Machine-learning estimates for real and hypothetical materials.

ML-r²SCAN+rVV10 predicts that C<sub>12</sub>H<sub>12</sub>Ni<sub>3</sub>N<sub>8</sub> in P-1 has a m<sub>h</sub>* (DOS) of 8.8 m₀. ML-r²SCAN+rVV10 gives SrSn5Te6 in C2/m a m<sub>h</sub>* (DOS) of 0.211 m₀. ML-r²SCAN+U gives MgMnO<sub>8</sub>V<sub>2</sub> in C2/m a m<sub>h</sub>* (DOS) of 3.14 m₀. ML-r²SCAN+U predicts that CdF<sub>6</sub>Na<sub>2</sub>Ni in P2<sub>1</sub>/c has a m<sub>h</sub>* (DOS) of 6.6 m₀.